1. CsCrCl3 [P2/c]: ML-r²SCAN+U+rVV10 and HSE06 static dielectric constant 6.6
2. glassy Ge84Te16: ML-r²SCAN+D3 (remark: a learned potential made the glass) formation energy -0.01 eV/atom
3. Ti15Tc4WO40 [P-1]: ML-DFT-r2SCAN shear modulus 108 GPa
4. Pnma SrIn2O4(001) on Fm-3m KBr(110): ML-r²SCAN+rVV10 with HSE06 band edges valence offset (film less substrate) 0.41 eV
5. C6S3N6 [P21], (011) surface: ML-r²SCAN+rVV10 surface energy 0.15 J/m2
6. (10-14) Na5Li3Br8 surface [R-3m]: ML-r²SCAN+rVV10 surface energy 0.29 J/m2
7. glassy (Bi2O3)0.667(PbO)0.333: ML-r²SCAN with HSE06's shift (remark: a learned potential made the glass; this method failed a lab check) estimated Tauc gap 2.87 eV
8. (0001) ScMgCCl surface [P6_3mc]: ML-DFT-r2SCAN ionization energy 4.99 eV